Estimates, from a fitted model

For each compound: ML-estimated C44 [GPa]; ML-estimated hardness [GPa]
Nb₀.₅₇Mn₂.₄₃ 90, 7.6
Mo₃Sb₅.₉Be₁.₁ 61, 5.2
Ta0.13W0.87 140, 6.1
PrB5.98Ge0.02 72, 24.6
P₂.₁₁₁B₂.₁₁₁C 200, 29.9
Co0.64Mn0.36 120, 3.58
SmFe10Nb2 72, 8.6
SbP 31, 2.39
TiV₂ 31, 4.03
Ta₂₃Al₂₃Ni₅₄ 90, 6.2
PtTe₀.₁₆Ge₁.₈₄ 36, 6.7
Mo₃Sb₆.₂Te₀.₈ 70, 4.73
Ba2TmSbO6 80, 8.0
ZnSeGe0.8Sn0.2 30, 3.05
LuNi₂N₂C 65, 10.2
EuTi0.98Nb0.02O3 110, 10.3
NiH₂ 78, 4.65
cubic Mg₀.₀₇₈₄Al₁.₉₉Zn₀.₇₄Fe₀.₁₈Co₀.₀₀₁₆O₄ (Fd3̄m) 150, 13.8
Fe₁.₉₄Ti₁.₀₆O₄ 46, 7.0
Si₀.₉₂Ge₀.₀₈O₂ 56, 10.8
La3Sb5O12 28, 4.14
tetragonal SiW₅C₂ (I4/mcm) 140, 15.5
Cr₀.₉Mn₀.₁ 100, 8.0
CoI₃ 7.1, 1.23
W₅Al₃ 110, 11.4
Tl₂.₉₇Li₀.₀₃AsSe₃ 7.1, 0.54
Tl₁.₉Au₀.₁O₃ 38, 3.51
Fe₂.₉₂₅Ca₀.₀₈₁Sr₀.₀₀₄₁Mg₀.₀₆₄₉Ga₁.₉Si₃O₁₂ 79, 12.7
CrCo₀.₆V₀.₄Ni 130, 2.82
Cr(HO)₂ 37, 4.70
FeRh3 160, 2.11
Ta₁.₆₉Nb₀.₃₁NiO₆ 90, 9.3